compound, space group, system, method, remark, result
Zn₄SrO₅, #87, interstitial hydrogen, "an ML model of the study of a defect (r2SCAN, against HSE06's band edges)", further charges may be stable, mid-gap defect formation energy in the most favourable chemical-potential limit 0.24 eV
Ca₂TiO₄, #55, "interstitial calcium, growth conditions most conducive to defect formation", ML-r2SCAN with HSE06 band edges, further charges may be stable, formation energy ΔE_f with the Fermi level at the center of the bandgap 1.27 eV
stannite Cu₂HgSnS₄, -, "magnesium substitutional on copper, growth conditions most conducive to defect formation", ML-r2SCAN with HSE06 band edges, further charges may be stable, formation energy ΔE_f with the Fermi level at the center of the bandgap 0.25 eV
LuNaSe₂, #160, "interstitial lutetium, growth conditions most conducive to defect formation", ML-r2SCAN+rVV10 with HSE06 band edges, further charges may be stable, formation energy ΔE_f with the Fermi level at the center of the bandgap 1.30 eV
GaAl₂As₃, #9, "promethium substitutional on gallium, growth conditions most conducive to defect formation", ML-r2SCAN with HSE06 band edges, further charges may be stable, formation energy ΔE_f with the Fermi level at the center of the bandgap 2.56 eV
magnesium orthostannate, #74, "tin vacancy defect, growth conditions most conducive to defect formation", ML-r2SCAN with HSE06 band edges, further charges may be stable, formation energy ΔE_f with the Fermi level at the center of the bandgap 6.76 eV
ZnH2P2O7, C2/c, "Au on Zn's site, in the growth that favours it most", ML-r2SCAN with HSE06 band edges, further charges may be stable, formation energy ΔE_f with the Fermi level at the center of the bandgap 1.73 eV
CaBi₂O₄, #15, "indium substitutional on bismuth, growth conditions most conducive to defect formation", ML-r2SCAN with HSE06 band edges, further charges may be stable, formation energy ΔE_f with the Fermi level at the center of the bandgap 1.26 eV
lanthanum tantalate, #14, tungsten substitutional on tantalum, "an ML model of the study of a defect (r2SCAN, against HSE06's band edges)", further charges may be stable, mid-gap defect formation energy in the most favourable chemical-potential limit -0.54 eV
Cu₂MgSiSe₃S, #8, "nickel substitutional on copper, growth conditions most conducive to defect formation", ML-r2SCAN with HSE06 band edges, further charges may be stable, formation energy ΔE_f with the Fermi level at the center of the bandgap 0.94 eV
Li3Zn4NbS8, P-4, "Zn vacancy, in the growth that favours it most", ML-r2SCAN+rVV10 with HSE06 band edges, further charges may be stable, formation energy ΔE_f with the Fermi level at the center of the bandgap 1.73 eV
fluoranil, #14, gold substitutional on fluorine, "an ML model of the study of a defect (r2SCAN+rVV10, against HSE06's band edges)", further charges may be stable, mid-gap defect formation energy in the most favourable chemical-potential limit 2.69 eV
Cu₂HgSiSe₂S₂, #42, "fluorine substitutional on sulfur, growth conditions most conducive to defect formation", ML-r2SCAN with HSE06 band edges, further charges may be stable, formation energy ΔE_f with the Fermi level at the center of the bandgap 1.00 eV
ordered Mg₀.₇₅Cd₀.₂₅Se, #121, silver substitutional on magnesium, "an ML model of the study of a defect (r2SCAN+rVV10, against HSE06's band edges, with one trapped carrier's self-interaction removed)", further charges may be stable, mid-gap defect formation energy in the most favourable chemical-potential limit 0.60 eV
scandium aluminate, #194, "nitrogen substitutional on oxygen, growth conditions most conducive to defect formation", ML-r2SCAN with HSE06 band edges, further charges may be stable, formation energy ΔE_f with the Fermi level at the center of the bandgap 1.69 eV
CuMgVO₄, #63, "manganese substitutional on magnesium, growth conditions most conducive to defect formation", ML-r2SCAN with HSE06 band edges, further charges may be stable, formation energy ΔE_f with the Fermi level at the center of the bandgap 0.33 eV
platinum(IV) sulfide, #164, "selenium substitutional on sulfur, growth conditions most conducive to defect formation", ML-r2SCAN+rVV10 with HSE06 band edges, further charges may be stable, formation energy ΔE_f with the Fermi level at the center of the bandgap 0.04 eV
AgZn₃GaS₅, #1, "scandium substitutional on gallium, growth conditions most conducive to defect formation", ML-r2SCAN with HSE06 band edges, further charges may be stable, formation energy ΔE_f with the Fermi level at the center of the bandgap 0.76 eV
TiSnO₃, #11, "nitrogen substitutional on oxygen, growth conditions most conducive to defect formation", ML-r2SCAN+rVV10 with HSE06 band edges, further charges may be stable, formation energy ΔE_f with the Fermi level at the center of the bandgap 1.42 eV
ordered In₁.₅Ga₀.₅O₃, #148, "nitrogen substitutional on oxygen, growth conditions most conducive to defect formation", ML-r2SCAN with HSE06 band edges, further charges may be stable, formation energy ΔE_f with the Fermi level at the center of the bandgap 2.89 eV
SrCu₃Zr₄O₁₂, #204, "nitrogen substitutional on oxygen, growth conditions most conducive to defect formation", ML-r2SCAN with HSE06 band edges, further charges may be stable, formation energy ΔE_f with the Fermi level at the center of the bandgap 3.27 eV
HgCd7Te8, F-43m, "Li on Hg's site, in the growth that favours it most", ML-r2SCAN+rVV10 with HSE06 band edges, further charges may be stable, formation energy ΔE_f with the Fermi level at the center of the bandgap 0.18 eV
aluminum orthovanadate, #82, "silicon substitutional on aluminum, growth conditions most conducive to defect formation", ML-r2SCAN with HSE06 band edges, further charges may be stable, formation energy ΔE_f with the Fermi level at the center of the bandgap 0.09 eV
Ag₂CdSiO₂S₂, #5, "silver vacancy defect, growth conditions most conducive to defect formation", ML-r2SCAN with HSE06 band edges, further charges may be stable, formation energy ΔE_f with the Fermi level at the center of the bandgap 0.41 eV